Rough figures, taken from calculations and perturbed at random

Task: estimate the approximate hybrid DFT (HSE06) result for Ca on Hf's site next to interstitial Cu in monoclinic HfO2 (P21/c).
Answer: transition level (1-/3-) above E_v 5.44 eV

Task: estimate the approximate hybrid DFT (HSE06) result for a boron–arsenic divacancy (V_B–V_As) in cubic BAs (remark: v_As–v_B(-1) can rearrange into a lower defect; v_As–v_B can rearrange into a lower defect).
Answer: acceptor level (0/1-) above E_v 0.31 eV

Q: What does approximate hybrid DFT (HSE06) give for Ti on Al's site in wurtzite AlN (P63mc)?
A: The donor level (1+/0) above E_v is 3.23 eV.

Task: estimate the approximate hybrid DFT (HSE06) result for C on O's site next to F on O's site in bixbyite In2O3 (Ia-3).
Answer: transition level (1+/1-) above E_v 2.97 eV

Task: estimate the approximate hybrid DFT (HSE06) result for a C-vacancy complex (V_Si–C_Si) in diamond cubic Si (Fd-3m).
Answer: acceptor level (0/1-) above E_v 0.67 eV

Q: What does approximate hybrid DFT (HSE06) give for P on Ge's site next to Y on Ge's site in alpha-quartz GeO2 (P3121)?
A: The donor level (1+/0) above E_v is 1.47 eV.

Q: What does approximate hybrid DFT (HSE06) give for a Ca vacancy neighboring an O atom occupying a F lattice site (V_Ca–O_F) in cubic CaF2 (remark: O_F–v_Ca(+1) can rearrange into a lower defect; the host may rearrange around O_F–v_Ca(+1); O_F–v_Ca can rearrange into a lower defect)?
A: The double donor level (2+/1+) above E_v is 0.52 eV.

Task: estimate the approximate hybrid DFT (HSE06) result for an O vacancy neighboring a Sr atom occupying a Zr lattice site (V_O–Sr_Zr) in baddeleyite (ZrO2).
Answer: double acceptor level (1-/2-) above E_v 4.68 eV

Task: estimate the approximate hybrid DFT (HSE06) result for a Sr atom occupying a La lattice site neighboring a Si atom occupying a La lattice site (Sr_La–Si_La) in hexagonal La2O3 (P-3m1).
Answer: donor level (1+/0) above E_v 0.95 eV

Task: estimate the approximate hybrid DFT (HSE06) result for O on P's site next to a vacancy of P in zinc-blende GaP (F-43m) (remark: O_P–v_P(-1) can rearrange into a lower defect; the host may rearrange around O_P–v_P(-1); O_P–v_P(-2) can rearrange into a lower defect; O_P–v_P can rearrange into a lower defect).
Answer: double acceptor level (1-/2-) above E_v 1.84 eV

Q: What does approximate hybrid DFT (HSE06) give for Al on Si's site next to Hf on Si's site in beta-Si3N4 (P63/m) (remark: some electrons of Al_Si–Hf_Si(-2) may be the host's own; some electrons of Al_Si–Hf_Si(-3) may be the host's own)?
A: The triple acceptor level (2-/3-) above E_v is 5.22 eV.

Task: estimate the approximate hybrid DFT (HSE06) result for a Mg atom occupying an Al lattice site neighboring a Mg atom occupying an Al lattice site (Mg_Al–Mg_Al) in theta-Al2O3 (C2/m).
Answer: donor level (1+/0) above E_v 0.55 eV

Task: estimate the approximate hybrid DFT (HSE06) result for interstitial O neighboring a W atom occupying a Hf lattice site (O_i–W_Hf) in HfZrO4 (Pc) (long-range-ordered alloy).
Answer: acceptor level (0/1-) above E_v 3.64 eV

Q: What does approximate hybrid DFT (HSE06) give for an interstitial H atom neighboring a S atom occupying a N lattice site (H_i–S_N) in wurtzite GaN (P6_3mc)?
A: The transition level (2+/0) above E_v is 2.65 eV.

Task: estimate the approximate hybrid DFT (HSE06) result for a Ti atom occupying a Hf lattice site neighboring an Al atom occupying a Si lattice site (Ti_Hf–Al_Si) in zircon-type HfSiO4.
Answer: donor level (1+/0) above E_v 0.2 eV

Q: What does approximate hybrid DFT (HSE06) give for an O vacancy neighboring a Mg atom occupying a Zn lattice site (V_O–Mg_Zn) in B4 ZnO?
A: The transition level (2+/0) above E_v is 1.75 eV.